{"compound": "Pr2Fe2O3Te2", "space_group": "I4/mmm, No. 139", "method": "ML-DFT-r2SCAN", "G-modulus [GPa]": 38.6}
{"compound": "Cs2ScCeSe4", "space_group": "P21", "method": "ML-r²SCAN+rVV10", "formation energy [eV per atom]": -1.91}
{"compound": "Sr3LaP3", "space_group": "P2_13, No. 198", "system": "(1 0 0) facet, from the bulk band edges", "method": "ML-DFT-HSE06", "VBM depth below vacuum [eV]": 3.62}
{"compound": "antimony-tellurium-sulfur glass (18 at.% Sb, 11 at.% Te and 71 at.% S)", "method": "ML-DFT-r2SCAN", "remark": "a learned potential made the glass", "εs": 14.0}